Surrogate-model predictions

{"compound": "quartz (SiO2)", "space_group": "No. 154", "system": "complex of an Y substitutional on Si and a Cu interstitial", "method": "ML-estimated DFT-HSE06", "pair binding energy (isolated defects minus complex) for neutral defects [eV]": 6.18}
{"compound": "α-quartz GeO2", "space_group": "P3121", "system": "As on O's site next to Ti on Ge's site", "method": "ML-DFT-HSE06", "remark": "shallow levels aren't counted", "(+1/+2) level relative to the valence band maximum [eV]": 1.59}
{"compound": "h-BN", "space_group": "No. 194", "system": "complex of an As substitutional on N and a C interstitial", "method": "estimated DFT-HSE06", "remark": "shallow levels aren't counted", "(-1/0) level relative to the valence band maximum [eV]": 3.99}
{"compound": "2H-MoS2", "space_group": "No. 194", "system": "complex of a Lu substitutional on Mo and a Si substitutional on Mo", "method": "ML-predicted DFT-HSE06", "remark": "shallow levels aren't counted", "(-2/-1) level relative to the valence band maximum [eV]": 0.77}
{"compound": "monoclinic HfO2", "space_group": "No. 14", "system": "complex of an I substitutional on O and a vanadium interstitial", "method": "estimated DFT-HSE06", "pair binding energy (isolated defects minus complex) for neutral defects [eV]": 1.22}
{"compound": "GaAs", "system": "complex of an Ag substitutional on Ga and a Hf substitutional on Ga", "method": "surrogate DFT-HSE06", "remark": "shallow levels aren't counted", "(-1/0) level's depth below the conduction band minimum [eV]": 1.05}
{"compound": "MgO", "space_group": "Fm-3m", "system": "Fe migration by the vacancy mechanism, rock-salt, on Mg's site, paired with a vacancy of Mg, charge 0", "method": "surrogate DFT-r2SCAN", "migration barrier [eV]": 2.66}
{"compound": "Si", "system": "complex of a Cl interstitial and a Li interstitial", "method": "ML-DFT-HSE06", "pair binding energy (isolated defects minus complex) for Cl_i⁰ + Li_i⁺¹ -> (Cl_i-Li_i)⁺¹ [eV]": 0.36}
{"compound": "BAs", "space_group": "No. 216", "system": "N interstitial migration, zinc-blende, charge state 0", "method": "ML-DFT-HSE06", "migration barrier [eV]": 1.55}
{"compound": "monoclinic ZrO2", "system": "complex of an In substitutional on Zr and a Nb substitutional on Zr", "method": "ML-estimated DFT-HSE06", "pair binding energy (isolated defects minus complex) for In_Zr⁻¹ + Nb_Zr⁺¹ -> (In_Zr-Nb_Zr)⁰ [eV]": 0.31}
{"compound": "CaF2", "space_group": "No. 225", "system": "Re interstitial migration, fluorite-type, charge state +2", "method": "ML-predicted DFT-r2SCAN", "migration barrier [eV]": 2.39}
{"compound": "ZnSe", "system": "V_Zn-mediated In_Zn diffusion, charge state -1", "method": "ML-estimated DFT-HSE06", "migration barrier [eV]": 1.57}